Note: every value here is a machine-learned estimate of the named method's result; none was calculated or measured. Some random noise has been added.

For interstitial Ta next to interstitial Zn in hexagonal La2O3 (P-3m1), the complex binding energy for neutral defects (positive if bound) expected from ML-estimated DFT-HSE06 is 0.88 eV.
The ML-estimated DFT-HSE06 prediction for the pair binding energy (positive = bound) for neutral pair from neutral constituents of a complex of interstitial Li and a Si atom occupying an Al lattice site in 2H-AlN is about 0.83 eV.
For Cd on Ce's site next to Na on Ce's site in ceria (CeO2) (Fm-3m), the pair binding energy (neutral defects, energy released on pairing) at the ML-estimated DFT-HSE06 level of theory is 0.4 eV.
In ML-estimated DFT-HSE06, the pairing energy for neutral pair from neutral constituents (energy released on pairing) associated with Cr on In's site next to interstitial Cr in CuAu-I ordered InGaAs2 (P-4m2, an ordered alloy) is 1.90 eV.
The ML-estimated DFT-HSE06 number for the binding energy (positive if they attract) (between neutral defects) of a H–Cl defect pair (H_i–Cl_N) in AlN (aluminum nitride) is about 0.49 eV.
The predicted pair binding energy for neutral defects (isolated defects minus complex) for the Ta–Si complex (Ta<sub>i</sub>–Si<sub>O</sub>) in ceria (CeO<sub>2</sub>), using ML-estimated DFT-HSE06, is 0.37 eV.
Estimated binding energy (positive if they attract) (between neutral defects) for a vacancy of O next to interstitial S in monoclinic ZrO2 (P21/c) (ML-estimated DFT-HSE06): about 7.0 eV.
Within the ML-estimated DFT-HSE06 approximation, the binding energy (neutral pair from neutral constituents, energy cost of separating the pair) for As on the F site next to a vacant Ca site in fluorite calcium fluoride takes the value about 7.1 eV.
Applied to substitutional Pt on the Mo site directly beside In at a site normally held by Mo in MoSe₂ monolayer, ML-estimated DFT-HSE06 gives the defect binding energy (pair and separate parts all uncharged, positive means bound) as 1.08 eV.
